Surrogate-model predictions

| crystal | method | remark | work of separation [J/m²] |
|---|---|---|---|
| Fm-3m ZrN(100) on Fm-3m LaBi(100) | ML-predicted r2SCAN+rVV10 | - | 1.28 |
| Fm-3m Co2MnSi(110) on Pnma CaTiO3(010) | ML-predicted r2SCAN+rVV10 | this method failed a lab check: work of separation | 1.39 |
| Pnnm PtGe2(010) on I4/mmm KrF2(112) | ML-predicted r2SCAN+rVV10 | this method failed a lab check: work of separation | 3.54 |
| Fm-3m BaF2(111) on Fm-3m Li2O(111) | ML-predicted r2SCAN+rVV10 | - | 0.33 |